{"formula": "amorphous C39La31Ta30 oxide", "xc": "ML-r²SCAN+rVV10", "remark": "a learned potential made the glass", "Young's modulus [GPa]": 67}
{"formula": "KPdRhH6", "sg": "F-43m", "xc": "ML-DFT (r2SCAN)", "electron effective mass [m_e]": 0.47}
{"formula": "CsAlAs₂SeS₄", "sg": "P1", "xc": "ML-DFT (r2SCAN)", "bulk modulus [GPa]": 13.7}
{"formula": "intermetallic AlFe₂CoPt₄", "sg": "P2/m", "xc": "ML-DFT (r2SCAN)", "plasma energy in r2SCAN [eV]": 5.42}
{"formula": "Rb3Ta3O6(BO3)2", "sg": "P21/c", "xc": "ML-r²SCANh", "static dielectric constant": 25.0}
{"formula": "Cs2PuF6", "sg": "Fm-3m", "xc": "ML-r²SCAN+rVV10", "electron effective mass [m_e]": 32}
{"formula": "diamond(100)/C₄₉-TiSi₂ interface", "xc": "ML-r²SCAN with HSE06 band edges", "remark": "this method failed a lab check", "electron barrier [eV]": 3.77}
{"formula": "TiN3F3", "sg": "P212121", "xc": "ML-r²SCAN+rVV10", "bulk modulus [GPa]": 15.5}
{"formula": "CeCu2Al10", "sg": "Fmmm", "case": "(001) surface", "xc": "ML-DFT (r2SCAN)", "surface energy [J/m2]": 1.07}
{"formula": "scandium zinc germanide (Sc₆Zn₂₃Ge)", "sg": "Fm3̄m", "xc": "ML-DFT (r2SCAN)", "estimated band gap [eV]": 0.00}
{"formula": "beryllium hafnium nitride (Be₄HfN₄)", "sg": "R3m", "case": "(213̄4)-oriented surface", "xc": "ML-DFT (r2SCAN)", "ionization potential [eV]": 4.51}
{"formula": "ordered PdGa₀.₇₅Al₀.₂₅", "sg": "R3", "xc": "ML-DFT (r2SCAN)", "shear modulus [GPa]": 62}